{"compound": "(101)-oriented Ga3Fe9Co surface", "space_group": "P1, triclinic", "method": "ML-r²SCAN", "r²SCAN adsorption energy of COOH [eV]": -1.66}
{"compound": "amorphous ZrO2 covered by ZrIn", "method": "ML-r²SCAN", "remark": "a learned potential made the glass", "rigid work of separation [J/m2]": 2.15}
{"compound": "(11-20)-oriented ordered MgTe0.25Se0.75 surface", "space_group": "R3m, rhombohedral", "system": "from the bulk band edges", "method": "ML-r2SCAN+rVV10", "ionization potential [eV]": 5.63}
{"compound": "Sr2CuAsP", "space_group": "Pmmn, orthorhombic", "method": "ML-HSE", "estimated energy gap [eV]": 0.00}
{"compound": "(011)-oriented PbCPH6Cl3 surface", "space_group": "Pm, monoclinic", "method": "ML-r2SCAN+rVV10", "surface energy σ [J/m2]": 0.20}
{"compound": "melt-quenched amorphous ZnGeWSiOx (Zn:Ge:W:Si = 52:16:17:15)", "method": "ML-r2SCAN with HSE06's shift", "remark": "a learned potential made the glass; this method failed a lab check", "estimated Tauc-plot optical bandgap [eV]": 4.20}
{"compound": "stack with a mixed oxide of sodium (75%) and molybdenum (25%) between amorphous SiO2 and amorphous HfO2", "method": "ML-r²SCAN", "remark": "a learned potential made the glass; this method failed a lab check; the HfO2 is largely crystalline", "gate threshold voltage shift [V]": -1.397}
{"compound": "K2HgCl4", "space_group": "I4/mmm, tetragonal", "method": "ML-HSE", "electronic contribution to the dielectric constant": 2.82}
{"compound": "Ga2InSb3", "space_group": "I-4m2, tetragonal", "system": "Ga-site Mg (Mg_Ga), in the growth limit that most favours this defect", "method": "ML-r2SCAN+rVV10 with HSE06 band edges", "remark": "further charges may be stable", "energy of defect formation with the Fermi level at the gap centre [eV]": 0.32}
{"compound": "Al", "system": "dilute-limit Hf incorporation", "method": "ML-r²SCAN", "solution energy relative to the elemental solute [eV]": -1.09}
{"compound": "(110)-oriented TiSiO4 surface", "space_group": "Cmmm, orthorhombic", "method": "ML-r2SCAN+rVV10", "surface energy σ [J/m2]": 1.16}
{"compound": "tetragonal CaHBr (001)/tetragonal CaMoO4 (001) interface, coincidence cell 3", "method": "ML-r2SCAN+rVV10", "remark": "this method failed a lab check", "work of separation per unit area [J/m2]": 0.42}